* NiP2B in Pnma, No. 62: ML-r2SCAN zero point energy 69.2 meV/atom
* NbBiBa2O6 in I4/m, No. 87: ML-r2SCAN zero point energy 46.1 meV/atom
* Be3Al2N4 in C2/c: ML-r2SCAN zero point energy 108 meV/atom
* Al13Pa3Ge4 in Pm-3m, No. 221: ML-r2SCAN zero point energy 35.5 meV/atom
* In2MgF8 in C2/m, No. 12: ML-r2SCAN zero point energy 53.4 meV/atom
* AmFeAsO in P4/nmm: ML-r2SCAN zero point energy 38.0 meV/atom
* Cr4NiMgO8 in F-43m, No. 216: ML-r²SCAN+U zero point energy 76 meV/atom
* SrGaTaO5 in C2/c: ML-r2SCAN zero point energy 65.4 meV/atom